Estimates, from a fitted model

Table. ML-estimated average volume per atom [Å³/atom].
As4N6S: 15.86
BaYCo3GaO7: 13.24
Cs6Sn2Se7: 41.0
Pr4Cl5O2: 23.5
SCuP2: 17.79
K2(N3)I: 24.1
CsC9SBrF5: 16.08
KCuAsO4: 14.91
As16H22N2O20P4Zn3: 13.29
CuGa0.34In0.66Te2: 28.6
H3CSI3: 23.8
YH6Te2NO9: 11.50
Rb2I3Pd6: 26.9
ScMoN6: 14.55
K3Ti: 56.1
CdSb6O8I4: 22.8
La6In23Pt12: 21.8
AgCdPO4: 12.98
CdH2ClCN5: 12.77
O4Se3Sm3Ta [Pna21]: 18.14
Hf4Co2O: 15.81
NiIr3 [Pm-3m]: 13.44
Sc2Si2Ag3: 17.49
CsCe2V2O [C2/m]: 25.6
CaYFe2O5: 11.87
TaNiCu: 13.34
BrC2Nb2O2: 15.14
KTmSiMo2O10: 14.36
Nd3Si6N11: 12.25
HoSO3F: 14.46
K4S12Si5: 25.7
Li2Mg0.9Sr0.1SiO4: 10.31